Values estimated by a neural network for materials that may not exist.

| Crystal | Symmetry | Theory | Electron effective mass m* [m0] |
|---|---|---|---|
| Ra₂V₃O₉ | P2₁/c | ML-r2SCAN+U | 13.9 |